Estimated by a model fitted to DFT

According to ML-predicted hybrid DFT (HSE06), Y on Al's site next to interstitial Co in α-Al2O3 (space group R-3c) has a binding energy (> 0 is attractive) for neutral defects of 0.48 eV.
According to ML-predicted hybrid DFT (HSE06), Ge on Si's site next to P on Si's site in alpha-quartz SiO2 (space group P3221) has a binding energy (> 0 is attractive) for Fermi energy at the conduction band edge of 0.53 eV.
According to surrogate hybrid DFT (HSE06), substitutional lutetium on the hafnium site paired with the hafnium vacancy in monoclinic HfO$_2$ has a binding energy (> 0 is attractive) for Fermi level at the host's own trapped hole's level of 0.09 eV.
At the estimated hybrid DFT (HSE06) level, a chlorine interstitial paired with a chlorine interstitial in wurtzite GaN (space group P6$_3$mc, #186) shows a binding energy (> 0 is attractive) for (Cl$_{i}$-Cl$_{i}$) (q = -1) formed from Cl$_{i}$ (q = -1) + Cl$_{i}$ (q = 0) of 0.91 eV.